Surrogate-model predictions

- zinc-blende BAs, Cl-on-As substitution and the Fe_B substitutional defect on neighbouring sites: ML-estimated HSE06 (remark: shallow levels aren't counted) distance of the 0/-1 level below the conduction band 0.21 eV